Estimates, from a fitted model

# ML-estimated band gap [electronvolts]; ML-estimated thermal conductivity κ [W/m·K]; ML-estimated Debye temperature [K]; ML-estimated bulk modulus [GPa]
Si0.95P0.05 = 1.1 30.2 593 89
Ca0.92Cd0.08Pd3O4 (Pm-3n) = 0.25 7.3 400 195
Si0.99Ge0.01 = 1.1 64 621 95
Y2W4O15 = 4.0 2.52 296 54
Ca7SrSn4 = 0.8 1.06 257 35.2
K2Sb4S6.3Se0.7 (C2/c) = 1.7 0.77 186 20.9
LaAsS2O2 = 3.0 2.34 298 65
Mg2YNbO6 = 4.2 3.27 568 151
IrSb1.92Ge0.08 = 0.62 7.5 303 137
Rb2GaSb3Se3S4 = 1.8 0.62 177 22.7
Sr2ZnSbP = 1.0 1.30 257 44.7
YCr0.8Fe0.2OSe = 0.9 2.59 313 89
TlAs0.05In0.95Te2 = 0.72 0.417 135 20.4
Sb13Se17Cl3 = 1.3 0.76 176 28.3
MgCd2Br6 = 4.7 1.06 158 22.1
V2.94As0.06S4 = 0.31 2.92 423 92
K0.9Rb0.1CdCO3F = 5.2 1.84 326 61
CaO0.79S0.21 = 5.2 10.4 537 92
Er1.2Y0.8S3 = 2.4 1.71 293 79
TaAgS2O7 = 3.6 1.45 307 39.0
RbYZnS3 = 3.3 1.60 252 33.8
Be2SiGeAs4 = 1.5 29.6 429 82
Ba3NdYS5.4Te0.6 = 2.4 0.84 242 53
CP3N2I13 (P21) = 2.2 0.81 105 9.5